Estimated by a model fitted to DFT

[ML-estimated HSE06] α-quartz SiO2 (P3221), Sn on Si's site next to Sn on Si's site: charge-neutral pair binding energy = -0.15 eV
[ML-predicted HSE06] 4H-SiC (P63mc), complex of the Si vacancy and an extra, interstitial Mn atom: defect-pair binding energy for v_Si(0) + Mn_i(+2) → v_Si–Mn_i(+2) = 3.66 eV
[ML-predicted HSE06] monoclinic HfO2 (P21/c), interstitial Li atom immediately neighbouring Ta at a site normally held by Hf: E_B (neutral) = 0.82 eV
[estimated HSE06] diamond cubic Si, Au_Si-Zn_Si complex: Fermi-level-dependent binding energy at the conduction band's bottom = 0.66 eV
[ML-estimated HSE06] wurtzite ZnO, complex of Si at a site normally held by O and substitutional La on the Zn site at nearest-neighbour separation: complex binding energy for total charge +5 = -0.9 eV
[surrogate HSE06] monoclinic ZrO2, Sb_Zr-Y_Zr pair: defect-pair binding energy for Sb_Zr(+1) + Y_Zr(-1) → Sb_Zr–Y_Zr(0) = 0.32 eV
[estimated HSE06] rutile TiO2, complex of a Cl atom at an interstitial site and interstitial Cu: binding energy of the complex formed via Cl_i(0) + Cu_i(+1) → Cl_i–Cu_i(+1) = 0.28 eV
[surrogate HSE06] wurtzite AlN (P63mc), La_Al substitution next to oxygen in place of one nitrogen atom: energy gain upon La_Al(0) + O_N(-1) → La_Al–O_N(-1) = 1.22 eV
[estimated HSE06] beta-Ga2O3 (C2/m), Ag_Ga-Si_O pair: binding energy (positive if they attract) (Fermi level at the host's own trapped hole's level) = 4.57 eV
[estimated HSE06] wurtzite GaN (P63mc), nearest-neighbour pair of one Si atom in place of a host Ga atom and substitutional Mo on the Ga site: stabilization energy of the pair in Mo_Ga(0) + Si_Ga(+1) + e⁻ → Mo_Ga–Si_Ga(0) = 0.17 eV
[surrogate HSE06] zinc-blende BN, Nb on B's site next to a vacancy of N: binding energy (positive if they attract) (Nb_B(+2) + v_N(+1) → Nb_B–v_N(+3)) = 0.59 eV
[surrogate HSE06] ZB GaAs, Al_Ga-N_As pair: binding energy with pair and constituents neutral = 0.27 eV
[ML-predicted HSE06] HfZrO4 (Pc), I_O-La_Hf pair, an ordered alloy: binding energy evaluated at the host's own trapped hole's level = 1.08 eV
[ML-estimated HSE06] alpha-Al2O3 (R-3c), complex of tantalum at an aluminum site and a V_Al vacancy: stabilization energy of the pair in Ta_Al(+2) + v_Al(0) → Ta_Al–v_Al(+2) = 1.06 eV
[surrogate HSE06] CdTe, complex of the vanadium interstitial and cadmium-site phosphorus: binding energy (positive if they attract) (between neutral defects) = 1.36 eV
[ML-HSE06] β-Si3N4, C_Si-C_i complex: binding energy associated with C_Si(0) + C_i(-1) → C_Si–C_i(-1) = 2.98 eV